Estimated by a model fitted to DFT

We ran ML-predicted HSE06 on the complex formed by a Sb dopant on a C site and interstitial C (Sb<sub>C</sub>–C<sub>i</sub>) in 4H-SiC (remark: shallow levels aren't counted) and found that its trap depth E<sub>c</sub> − E<sub>t</sub> (+2/+1) is 1.97 eV.